Predictions of a model fitted to DFT for real and hypothetical materials:

* ZnNi2AgGa2 (P-3m1): ML-r²SCAN E_f -0.21 eV per atom
* elpasolite GaNaRb2F6, fluorine vacancy, in the growth that favours it most: ML-r2SCAN with HSE06 band edges (remark: further charges may be stable) defect formation energy with EF halfway between the VBM and CBM 0.11 eV